Surrogate-model predictions for real and hypothetical materials (not simulated directly)

According to ML-DFT-r2SCAN, Mg$_3$Na$_{14}$Sb$_4$O$_{20}$(01$\bar{1}$) surface (space group P$\bar{1}$) has a surface energy of 0.79 J/m2.

At the ML-DFT-r2SCAN level, Bi$_6$GaInO$_{12}$ (space group P6$_3$mc) shows a high-frequency dielectric constant ε$_∞$ (r2SCAN) of 5.66.

According to ML-r²SCAN+U, Au$_{10}$Cd$_6$Mn$_5$Mg$_9$O$_{40}$(10$\bar{2}$) surface (space group P2$_1$) (from the bulk band edges) has an ionization potential of 6.25 eV.

According to ML-r²SCAN+rVV10, amorphous Pb$_{0.47}$Zn$_{0.37}$Ga$_{0.16}$O$_{1.08}$ (remark: a learned potential made the glass) has an elastic modulus (E) of 43.9 GPa.